# Neural-network predictions for materials that may not exist (not simulated directly)

At the ML-DFT-HSE06 level, Ga replacing Ta in TaON (C2/m, monoclinic) (remark: further charges may be stable) shows a transition level below conduction band (+1/0) of 2.50 eV.
According to ML-r2SCAN with HSE06 band edges, Bi replacing Sn in kiddcreekite (WSnCu6S8) (remark: further charges may be stable) has a transition level below conduction band (+1/0) of 0.77 eV.